A fitted model's guesses for materials that may not exist (not calculations):

| Crystal | Symmetry | Functional | Zero-point energy [meV/atom] |
|---|---|---|---|
| Al2GeTi | Pmma, No. 51 | ML-r2SCAN meta-GGA | 41 |
| Ca2GeO6Sn | P63/mmc, No. 194 | ML-r2SCAN+U | 66 |
| Ge2Hf2ScSe9Si3 | Cc, No. 9 | ML-r2SCAN+rVV10 | 32 |
| cubic perovskite sodium magnesium trifluoride | - | ML-r2SCAN meta-GGA | 50 |
| HfMg2Pt | Immm, No. 71 | ML-r2SCAN meta-GGA | 31 |
| Cu23O30Pd2Ta2 | P21/m, No. 11 | ML-r2SCAN+U | 62 |
| GaLu3S6 | Cmc21, No. 36 | ML-r2SCAN meta-GGA | 37 |
| calcium hydride bromide | P4/nmm, No. 129 | ML-r2SCAN+rVV10 | 76 |
| Cu3Ge4Pb3S15Tl3 | Pm, No. 6 | ML-r2SCAN meta-GGA | 33 |
| AgBaTe3Y | P21/m, No. 11 | ML-r2SCAN+rVV10 | 18 |
| WO(TeO4) | P212121 | ML-r2SCAN+U | 70 |
| BeMgTe2 | Pna21, No. 33 | ML-r2SCAN+rVV10 | 40 |
| AlIrSeZr | F-43m, No. 216 | ML-r2SCAN meta-GGA | 34 |
| dirubidium carbonate | P21/c, No. 14 | ML-r2SCAN meta-GGA | 77 |
| Ho2SiSe | R-3m | ML-r2SCAN meta-GGA | 29 |
| B10Br3Ca2F3O14 | Cmc21, No. 36 | ML-r2SCAN meta-GGA | 112 |